Machine-learning estimates for materials that may not exist (not calculations).

Compound  Symmetry  System  Method  Remark  Result
P6/mmm ScB2(11-20) on P63mc AlN(0001)A  -  -  ML-r²SCAN+rVV10 with HSE06 band edges  this method failed a lab check  n-type Schottky barrier height 2.51 eV
Br3ClPbRb2  Immm, No. 71  -  ML-HSE06 hybrid DFT  -  predicted E_gap 2.84 eV
SrMg (110) [Pm-3m]/YSi2 (001) [I41/amd] stack, fit 2  -  -  ML-r²SCAN+rVV10  this method failed a lab check  work of separation 1.74 J m-2
Mg3O6PtZn2  P21, No. 4  -  ML-r²SCAN+rVV10  -  hole effective mass m_p* 2.00 m₀
Ge3F8  P21/c  -  ML-r²SCAN+rVV10  -  electron effective mass 1.37 m₀
single-layer Bi2Se3 contacted by Ru (10-11)  -  -  ML-r²SCAN+rVV10  -  work per unit area to rigidly separate the interface 4.14 J m-2
melt-quenched amorphous TiO2–Al2O3–Lu2O3 (57.1 mol% TiO2, 26.4 mol% Al2O3, 16.4 mol% Lu2O3)  -  -  ML-r²SCAN+rVV10  a learned potential made the glass  ρ 5.08 g/cm^3
Ac2Zn2O5  Pnma  -  ML-r²SCAN+U  -  formation energy from the elements -2.77 eV/atom
Sr2Ag2SeSF2  P4mm  Ag migration by the vacancy mechanism, charge: 1, path: the easiest  ML-r²SCAN on a learned potential's paths  -  E_mig 0.05 eV
melt-quenched amorphous SnO2–WO3–In2O3 (86.9 mol% SnO2, 8.4 mol% WO3, 4.7 mol% In2O3)  -  -  ML-r²SCAN+rVV10  a learned potential made the glass  ρ 6.62 g/cm^3
single-layer HfS2 contacted by TiTe2  -  -  ML-r²SCAN+rVV10  -  work per unit area to rigidly separate the interface 0.25 J m-2
Ba impurity in Ti at T = 500 K  -  -  ML-r2SCAN meta-GGA  -  segregation free energy at grain boundaries (ΔF_seg) -0.63 eV
Sr8Hf3Ge5O24  Pm-3m  -  ML-r2SCAN meta-GGA  -  ε_∞ 4.01
GeP (germanium monophosphide)  P63/mmc, No. 194  -  ML-r2SCAN meta-GGA  -  ε_s 10.9
YbHoInPd2Pt  P-62m  -  ML-r2SCAN meta-GGA  -  modulus of rigidity 30.8 GPa
melt-quenched amorphous In27Ge20Se53 (at.%)  -  -  ML-r2SCAN meta-GGA  a learned potential made the glass  static dielectric constant 21.5
CoGeIrO6  P-31c  neutral O vacancy, O-rich  ML-r2SCAN meta-GGA  -  E_form 2.67 eV
CsF4Mn (001) surface  P4/n, No. 85  from the bulk band edges  ML-r²SCAN+U  -  E_vac − E_VBM 5.34 eV
Ca2PSbSr  P4mm, No. 99  -  ML-r²SCAN+rVV10  -  electron effective mass 0.47 m₀
Bi2HfAsO6  P21  -  ML-r²SCAN+U  -  predicted E_gap 1.83 eV
TiAl3 (112) [I4/mmm]/Bi2Al4O9 (010) [Pbam] interface  -  -  ML-r²SCAN+rVV10 with HSE06 band edges  this method failed a lab check  n-type Schottky barrier height 1.06 eV
CuF24Ni3Ti4  C2/c, No. 15  calculated at 300 K  ML-r2SCAN meta-GGA  -  phonon thermal conductivity of the isotopically pure crystal 2.02 W/m-K
melt-quenched amorphous Zr2Si63Te35 (at.%)  -  -  ML-r2SCAN meta-GGA  a learned potential made the glass  static dielectric constant 13.7
Cl15Fr12I5Na8  Immm, No. 71  -  ML-r²SCAN+rVV10  -  hole effective mass m_p* 3.4 m₀
GaO3Rh  R-3, No. 148  -  ML-r2SCAN meta-GGA  -  modulus of rigidity 92 GPa
melt-quenched amorphous Si0.52Ga0.48O0.56N0.8  -  -  ML-r²SCAN+rVV10  a learned potential made the glass  ρ 3.88 g/cm^3
Y13Hf3N19  C2  -  ML-r2SCAN meta-GGA  -  hole effective mass m_p* 2.08 m₀
MoNb4W3 (112) surface  Pmmm, No. 47  -  ML-r2SCAN meta-GGA  -  surface energy 2.90 J m-2
Rh (100) [Fm-3m]/Ag3PO4 (100) [P-43n] interface, fit 4  -  -  ML-r²SCAN+rVV10 with HSE06 band edges  this method failed a lab check  n-type Schottky barrier height 0.38 eV
Ge2Hf6N  Fm-3m, No. 225  -  ML-r2SCAN meta-GGA  -  predicted E_gap 0.00 eV
AsCd6KP6Si2  P3, No. 143  -  ML-r2SCAN meta-GGA  -  κ_L (avg., isotopically pure, 300 K, r2SCAN-BTE) 1.35 W/m-K
Ca3CdTe4  P-43m, No. 215  -  ML-DD-RSH-CAM with spin-orbit coupling  -  predicted E_gap 3.56 eV